These calculated values have been blurred a little, so none is exact

Formula	Space group	Case	Method	Binding energy of the +1 complex [eV]
beta-Ga2O3	C2/m	complex of Fe substituting for Ga and Zn at a Ga site	approximate HSE06	-0.02